A fitted model's guesses for possibly hypothetical materials (not simulated directly).

formula  functional  remark  electron barrier [eV]
monolayer BiOI contacted by Cu3Au(111)  ML-r2SCAN+rVV10 with HSE06 band edges  this method failed a lab check  -0.5
monolayer antimonene contacted by Cu(110)  ML-r2SCAN+rVV10 with HSE06 band edges  this method failed a lab check  0.7
monolayer WSSe (Se side down) contacted by Ti2CCl2  ML-r2SCAN+rVV10 with HSE06 band edges  this method failed a lab check  1.5
monolayer ZrSe2 contacted by PdBi2  ML-r2SCAN+rVV10 with HSE06 band edges  this method failed a lab check  0.2
monolayer WSSe (Se side down) contacted by Cu(111)  ML-r2SCAN+rVV10 with HSE06 band edges  this method failed a lab check  0.8
monolayer InSe contacted by Cd(10-10)  ML-r2SCAN+rVV10 with HSE06 band edges  this method failed a lab check  0.1
monolayer SnSe2 contacted by Pd(100)  ML-r2SCAN+rVV10 with HSE06 band edges  this method failed a lab check  0.1
monolayer WS2 on Ir(110)  ML-r2SCAN+rVV10 with HSE06 band edges  this method failed a lab check  0.9
monolayer SnS2 contacted by As(01-12)  ML-r2SCAN+rVV10 with HSE06 band edges  this method failed a lab check  0.2
monolayer GeS contacted by PtTe  ML-r2SCAN+rVV10 with HSE06 band edges  this method failed a lab check  1.6
monolayer WSSe (S side down) contacted by PdBi2  ML-r2SCAN+rVV10 with HSE06 band edges  this method failed a lab check  0.3
monolayer WSe2 contacted by RhTe2  ML-r2SCAN+rVV10 with HSE06 band edges  this method failed a lab check  1.3
monolayer HfSe2 on VTe2  ML-r2SCAN+rVV10 with HSE06 band edges  this method failed a lab check  0.3
monolayer MoTe2 on Nb(110)  ML-r2SCAN+rVV10 with HSE06 band edges  this method failed a lab check  0.6
monolayer WSi2N4 contacted by ZrTe2  ML-r2SCAN+rVV10 with HSE06 band edges  this method failed a lab check  2.0
monolayer antimonene contacted by Mg(10-10)  ML-r2SCAN+rVV10 with HSE06 band edges  this method failed a lab check  0.7
monolayer PtTe2 contacted by NbN(100)  ML-r2SCAN+rVV10 with HSE06 band edges  this method failed a lab check  0.6
monolayer Bi2Te3 contacted by NiTe2  ML-r2SCAN+rVV10 with HSE06 band edges  this method failed a lab check  -0.4
monolayer GaSe contacted by CoSi2(111)  ML-r2SCAN+rVV10 with HSE06 band edges  this method failed a lab check  1.8
monolayer ZrS3 contacted by Pd(110)  ML-r2SCAN+rVV10 with HSE06 band edges  this method failed a lab check  0.5
monolayer α-In2Se3 (octahedral In down) contacted by TiC(100)  ML-r2SCAN+rVV10 with HSE06 band edges  this method failed a lab check  -0.4
monolayer GeS contacted by Al(110)  ML-r2SCAN+rVV10 with HSE06 band edges  this method failed a lab check  0.9
monolayer Sb2Te3 contacted by Cr(110)  ML-r2SCAN+rVV10 with HSE06 band edges  this method failed a lab check  -0.2
monolayer h-BN on 1T-TaS2  ML-r2SCAN+rVV10 with HSE06 band edges  this method failed a lab check  3.9